Estimated by a model fitted to DFT

| formula | functional | remark | work of separation [J/m²] |
|---|---|---|---|
| hexagonal beryllium oxide (10-10)/tetragonal barium peroxide (110) | ML-estimated r2SCAN+rVV10 | - | 0.8 |
| marcasite-type copper diselenide (101)/hcp osmium (10-10) | ML-estimated r2SCAN+rVV10 | - | 3.1 |
| Pm-3m BaMoO3(100) on Pca21 Bi2MoO6(110) | ML-estimated r2SCAN+rVV10 | this method failed a lab check: work of separation | 1.5 |
| Pmmn TaNi3(001) on P3221 CaIr2P2(0001) | ML-estimated r2SCAN+rVV10 | this method failed a lab check: work of separation | 3.2 |
| cubic thallium hexachloroplatinate (100)/orthorhombic Ba2ZnAs2 (010) | ML-estimated r2SCAN+rVV10 | - | 0.6 |
| P63/mmc Ti3SiC2(0001) on Fm-3m Ar(111) | ML-estimated r2SCAN+rVV10 | this method failed a lab check: work of separation | 0.2 |
| Fm-3m NbC(100) on R32 Ni3S2(01-12) | ML-estimated r2SCAN+rVV10 | - | 2.5 |
| cubic LuPd (110)/hexagonal yttrium diboride (10-11) | ML-estimated r2SCAN+rVV10 | - | 2.8 |
| cubic tantalum carbide (100)/rock-salt holmium arsenide (100) | ML-estimated r2SCAN+rVV10 | - | 1.2 |
| hexagonal nickel antimonide (0001)/hexagonal titanium (10-10) | ML-estimated r2SCAN+rVV10 | - | 4.6 |
| I4/m Hf5Te4(100) on F-43m CuI(110) | ML-estimated r2SCAN+rVV10 | this method failed a lab check: work of separation | 0.5 |
| Fm-3m Co2MnGe(110) on Fm-3m Co2FeAl(110) | ML-estimated r2SCAN+rVV10 | - | 5.5 |